Output of a DFT surrogate (not first-principles results):

Calculations on Ge6RhPd2 (space group P-3m1, no. 164) with ML-r2SCAN yield a reflectivity at the bottom of the spectral dip of 56.7 %.
With ML-r²SCAN+rVV10, we obtain for HfIr4Se10 (space group P-3m1, no. 164) a reflectivity at the bottom of the spectral dip of 34.1 %.
With ML-r2SCAN, we obtain for NiGe3 (space group P21/m) a reflectivity at the bottom of the spectral dip of 58.9 %.
With ML-r2SCAN, we obtain for Ti3Al2Pd (space group P4/mmm, no. 123) a reflectivity at the bottom of the spectral dip of 46.1 %.
With ML-r2SCAN, we obtain for La11Co2Ni4Pt4Rh3 (space group R3m) a reflectivity at the bottom of the spectral dip of 48.3 %.
Calculations on Sc6GaP2 (space group P-62m) with ML-r2SCAN yield a reflectivity at the bottom of the spectral dip of 33.5 %.
With ML-r²SCAN+rVV10, we obtain for La2C (space group R-3m, no. 166) a reflectivity at the bottom of the spectral dip of 37.7 %.
Calculations on Zn2CoRuCr4 (space group Amm2, no. 38) with ML-r2SCAN yield a reflectivity at the bottom of the spectral dip of 53.5 %.
With ML-r2SCAN, we obtain for CaLaPt (space group F-43m) a reflectivity at the bottom of the spectral dip of 22.6 %.
With ML-r2SCAN, we obtain for Ba2ZrCu4Sb3As3 (space group P-4m2, no. 115) a reflectivity at the bottom of the spectral dip of 35.4 %.
With ML-r2SCAN, we obtain for ZrBaRh6 (space group P63/mmc, no. 194) a reflectivity at the bottom of the spectral dip of 54.9 %.
With ML-r2SCAN, we obtain for Nb3Ru4Sn (space group Pmma) a reflectivity at the bottom of the spectral dip of 55.0 %.
With ML-r2SCAN, we obtain for MnNiRh6 (space group P4/mmm, no. 123) a reflectivity at the bottom of the spectral dip of 71.0 %.
Calculations on Er9Ta2Po3S12 (space group P63/mcm, no. 193) with ML-r2SCAN yield a reflectivity at the bottom of the spectral dip of 24.8 %.
Calculations on Ba2Pd2Zn (space group Immm, no. 71) with ML-r2SCAN yield a reflectivity at the bottom of the spectral dip of 39.9 %.
Calculations on Mn24Fe2Co7Pt (space group Cmmm, no. 65) with ML-r2SCAN yield a reflectivity at the bottom of the spectral dip of 52.6 %.
With ML-r2SCAN, we obtain for SrAg2Ir2B (space group P4/mmm) a reflectivity at the bottom of the spectral dip of 40.0 %.
Calculations on La3RhIn (space group Cmcm, no. 63) with ML-r2SCAN yield a reflectivity at the bottom of the spectral dip of 47.8 %.
With ML-r2SCAN, we obtain for SrIrPd2Al4 (space group R-3m, no. 166) a reflectivity at the bottom of the spectral dip of 33.6 %.
Calculations on MgB4 (space group C2/m) with ML-r²SCAN+rVV10 yield a reflectivity at the bottom of the spectral dip of 25.6 %.
With ML-r2SCAN, we obtain for ScTiZn3In (space group P-1, no. 2) a reflectivity at the bottom of the spectral dip of 45.1 %.
Calculations on Ta2Zn3Pd5Pt3 (space group P4/mmm) with ML-r2SCAN yield a reflectivity at the bottom of the spectral dip of 53.1 %.
With ML-r2SCAN, we obtain for LaTa2Pd2Sn2 (space group R-3m) a reflectivity at the bottom of the spectral dip of 45.2 %.
With ML-r2SCAN, we obtain for SrCuRu (space group P-62m, no. 189) a reflectivity at the bottom of the spectral dip of 50.6 %.